Estimated by a model fitted to DFT

We ran estimated r2SCAN+rVV10 on WC(11-20)/Ge(110) (remark: this method failed a lab check: work of separation) and found that its ideal work of separation (W_sep) is 3.09 J/m2.
When Fm-3m ZrN(100) on P63/mmc V2AlC(0001) is calculated with estimated r2SCAN+rVV10, the ideal work of separation (W_sep) is 2.91 J/m2.
We ran estimated r2SCAN+rVV10 on Cs(110)/ScB12(110) and found that its ideal work of separation (W_sep) is 1.29 J/m2.
We ran estimated r2SCAN+rVV10 on Pmmn RuB2(001) on R-3c Al2O3(0001) (remark: this method failed a lab check: work of separation) and found that its ideal work of separation (W_sep) is 1.94 J/m2.
We ran estimated r2SCAN+rVV10 on NbIr(101)/ScPdSb(110) (remark: this method failed a lab check: work of separation) and found that its ideal work of separation (W_sep) is 2.86 J/m2.
When SrMg(110)/TiSi2(010) (Fddd) is calculated with estimated r2SCAN+rVV10, the ideal work of separation (W_sep) is 1.81 J/m2.
We ran estimated r2SCAN+rVV10 on Cmcm InI(010) on Fm-3m CaO(100) and found that its ideal work of separation (W_sep) is 0.43 J/m2.
When hexagonal NbN(10-12)/Zr3Te(110) is calculated with estimated r2SCAN+rVV10, the ideal work of separation (W_sep) is 4.64 J/m2.
When KBr(100)/GaSe(0001) (P6_3/mmc) is calculated with estimated r2SCAN+rVV10, the ideal work of separation (W_sep) is 0.2 J/m2.
We ran estimated r2SCAN+rVV10 on Ni(100)/Ca4Al6O13(100) (remark: this method failed a lab check: work of separation) and found that its ideal work of separation (W_sep) is 0.86 J/m2.
When LaCuOSe(101)/BiCuS2(001) is calculated with estimated r2SCAN+rVV10, the ideal work of separation (W_sep) is 0.7 J/m2.
We ran estimated r2SCAN+rVV10 on Pd3S(001)/SmSF(001) (remark: this method failed a lab check: work of separation) and found that its ideal work of separation (W_sep) is 1.21 J/m2.
When V2AlC(10-10)/Y3Ge5(010) is calculated with estimated r2SCAN+rVV10, the ideal work of separation (W_sep) is 1.83 J/m2.
When ZnRh2O4(100)/PbS(100) is calculated with estimated r2SCAN+rVV10, the ideal work of separation (W_sep) is 1.47 J/m2.
When Ta2C(01-11)/LaRh(010) is calculated with estimated r2SCAN+rVV10, the ideal work of separation (W_sep) is 2.54 J/m2.
When Sr3GaN3(0001)/SrUO4(01-12) is calculated with estimated r2SCAN+rVV10, the ideal work of separation (W_sep) is 1.32 J/m2.
When Pm-3m PrHg(111) on P-6m2 WC(10-10) is calculated with estimated r2SCAN+rVV10, the ideal work of separation (W_sep) is 2.88 J/m2.
When TmMg(100)/Zr2Ni(211) is calculated with estimated r2SCAN+rVV10, the ideal work of separation (W_sep) is 3.01 J/m2.
When NbGe2(10-11)/As2Te3(001) is calculated with estimated r2SCAN+rVV10 (remark: this method failed a lab check: work of separation), the ideal work of separation (W_sep) is 1.22 J/m2.
We ran estimated r2SCAN+rVV10 on NbP(001)/ScS(100) and found that its ideal work of separation (W_sep) is 2.23 J/m2.
When NbRu(110)/Pd(110) is calculated with estimated r2SCAN+rVV10, the ideal work of separation (W_sep) is 4.74 J/m2.
We ran estimated r2SCAN+rVV10 on Sb(0001) in contact with MoB(110) (remark: this method has passed no lab check, and failed one on pairs that react) and found that its separation work is 1.26 J/m2.
We ran estimated r2SCAN+rVV10 on MnIr(110)/YGe3(010) and found that its ideal work of separation (W_sep) is 3.65 J/m2.
When Zr2Ni(101)/ThGe(100) is calculated with estimated r2SCAN+rVV10, the ideal work of separation (W_sep) is 2.43 J/m2.